Surrogate-model predictions

Pm-3m RuAl(110) on P6/mmm TiB2(10-12) / estimated r2SCAN+rVV10 / work of separation: 4.29 J/m²
hexagonal Tm(0001)/orthorhombic RuGa2(001) junction / estimated r2SCAN+rVV10 (remark: this method failed a lab check: work of separation) / work of separation: 3.51 J/m²
Cmcm LaRh(010) on P4/mmm TaRu(101) / estimated r2SCAN+rVV10 / work of separation: 2.91 J/m²
Im-3m Mo(100) on Pbam Ru5Si3(010) / estimated r2SCAN+rVV10 / work of separation: 5.12 J/m²